Output of a DFT surrogate for real and hypothetical materials.

When P63/mmc V2AlC(0001) on I41md TaAs(001), fit 2 is calculated with ML-r2SCAN+rVV10 (remark: this method failed a lab check), the work of separation per unit area is 5.40 J/m2.
When monoclinic La2SiO5 (10-1) on hexagonal Sc2O2S (0001) is calculated with ML-r2SCAN+rVV10 (remark: this method failed a lab check), the work of separation per unit area is 0.93 J/m2.